# Learned estimates of DFT results (not first-principles results)

formula, symmetry, method, elastic stiffness C44 [GPa]
KGe₂O₄, "Cm, no. 8", ML-r²SCAN+rVV10, 26.8
Y-Cu-Al compound YCuAl, "C2/m, no. 12", ML-r²SCAN, 59.2